Compound & Space group & Case & Theory & Result \\
\hline
tetragonal SrCaHfTiN4 (001) surface & P4mm & - & ML-r2SCAN & specific surface energy 0.88 J m⁻² \\
cubic Rh2AlSb & Fm-3m & neutral V_Sb center, Sb-rich regime & ML-r2SCAN & formation enthalpy -0.24 eV \\